Machine-learning estimates, not calculations

estimated r2SCAN+rVV10 gives InSe(0001) (P-6m2) covered by fcc Co(100) (remark: this method failed a lab check: work of separation) a W_sep of 1.1 J/m^2.

estimated r2SCAN+rVV10 predicts that Fe(111) covered by YP(100) has a W_sep of 2.18 J/m^2.

estimated r2SCAN+rVV10 gives GaP(100) covered by Sr3As4(010) a W_sep of 0.98 J/m^2.

estimated r2SCAN+rVV10 predicts that TlAgTe(001) covered by LiPb(01-12) (remark: this method failed a lab check: work of separation) has a W_sep of 0.69 J/m^2.

estimated r2SCAN+rVV10 predicts that Sn(110) covered by Ti3InN(100) has a W_sep of 2.4 J/m^2.

estimated r2SCAN+rVV10 gives OsSi(100) covered by Ca3BiN(100) a W_sep of 2.48 J/m^2.

estimated r2SCAN+rVV10 predicts that Ru7B3(0001) covered by Sr(10-10) has a W_sep of 2.78 J/m^2.

estimated r2SCAN+rVV10 predicts that P-4m2 AlInP2(100) [zincblende (110)] on Fm-3m Tl2PtCl6(110) has a W_sep of 0.56 J/m^2.

estimated r2SCAN+rVV10 predicts that Ir(100) covered by Sc5Ge3(10-11) has a W_sep of 4.75 J/m^2.

estimated r2SCAN+rVV10 gives P-6m2 MoC(10-10) on Cmcm Pd3S(001) a W_sep of 3.16 J/m^2.

estimated r2SCAN+rVV10 predicts that Pm-3m YMg(100) on R-3m CaGa2As2(10-14) (remark: this method failed a lab check: work of separation) has a W_sep of 2.06 J/m^2.

estimated r2SCAN+rVV10 predicts that ZnGeAs2(100) covered by TiB2(10-11) (remark: this method failed a lab check: work of separation) has a W_sep of 1.89 J/m^2.

estimated r2SCAN+rVV10 predicts that CaAgAs(0001) covered by CoPt(101) (remark: this method failed a lab check: work of separation) has a W_sep of 1.49 J/m^2.

estimated r2SCAN+rVV10 predicts that CaMoO4(101) covered by AlPO4(10-10) has a W_sep of 0.89 J/m^2.

estimated r2SCAN+rVV10 gives NbRh3(100) covered by Ni3Sn4(001) a W_sep of 3.7 J/m^2.

estimated r2SCAN+rVV10 predicts that MgB9N(10-11) covered by TbZn(100) (remark: this method failed a lab check: work of separation) has a W_sep of 3.5 J/m^2.

estimated r2SCAN+rVV10 predicts that Pm-3n Nb3Pt(110) on C2/m BaBiO3(10-1) (remark: this method failed a lab check: work of separation) has a W_sep of 4.16 J/m^2.

estimated r2SCAN+rVV10 gives UO3(100) covered by Cu2ZnSnSe4(100) a W_sep of 0.71 J/m^2.

estimated r2SCAN+rVV10 gives Bi2O3(010) covered by CaSe(100) a W_sep of 0.43 J/m^2.

estimated r2SCAN+rVV10 predicts that hexagonal Co(0001) covered by PrCd(111) has a W_sep of 2.94 J/m^2.

estimated r2SCAN+rVV10 gives Fm-3m Ag(110) on Pm-3m Ti3InN(100) a W_sep of 2.23 J/m^2.

estimated r2SCAN+rVV10 gives Cmcm NiB(110) on P4/mmm Ba2Nb5O9(001) a W_sep of 1.7 J/m^2.

estimated r2SCAN+rVV10 gives Pm-3m TmTl(100) on Fm-3m Pd(100) a W_sep of 4.44 J/m^2.

estimated r2SCAN+rVV10 predicts that Ce(001)/N-terminated Ta2N(11−21) (ε-Fe2N structure) (remark: this method has passed no lab check, and failed one on pairs that react) has a W_sep of 2.88 J/m^2.

estimated r2SCAN+rVV10 predicts that AgAlTe2(110) covered by Rb2S(110) has a W_sep of 0.57 J/m^2.

estimated r2SCAN+rVV10 predicts that Pnnm PtO2(100) on P-3m1 SrMg2N2(0001) has a W_sep of 2.45 J/m^2.

estimated r2SCAN+rVV10 predicts that BPO4(100) covered by Hf2Si(101) (remark: this method failed a lab check: work of separation) has a W_sep of 0.88 J/m^2.

estimated r2SCAN+rVV10 predicts that Pnma SrGd2O4(001) on Fm-3m Rb2O(100) has a W_sep of 0.58 J/m^2.

estimated r2SCAN+rVV10 predicts that hexagonal NbN(10-10) covered by PrB6(111) has a W_sep of 1.62 J/m^2.

estimated r2SCAN+rVV10 gives ZrGe(110) covered by YGe3(010) a W_sep of 2.37 J/m^2.

estimated r2SCAN+rVV10 predicts that Pd(111)/Li2O(111) (antifluorite structure) (remark: this method failed a lab check: a work of adhesion's change between two substrates) has a W_sep of 0.81 J/m^2.

estimated r2SCAN+rVV10 gives NbTe4(111) covered by Ta2B(101) a W_sep of 2.82 J/m^2.